Estimates for ideal, clean interfaces

Task: estimate the ML-estimated r²SCAN+rVV10 result for TiH2(101) on SrAg5(0001).
Answer: ideal work of separation 1.5 J m⁻²

Q: What does ML-estimated r²SCAN+rVV10 give for PtSi(100) on Rh(111)?
A: The ideal work of separation is 4.1 J m⁻².

Q: What does ML-estimated r²SCAN+rVV10 give for WC(10-10) on MgAl2O4(100) (remark: this method failed a lab check: work of separation)?
A: The ideal work of separation is 1.4 J m⁻².

Q: What does ML-estimated r²SCAN+rVV10 give for SrMg(100) on PtSi(100)?
A: The ideal work of separation is 2.8 J m⁻².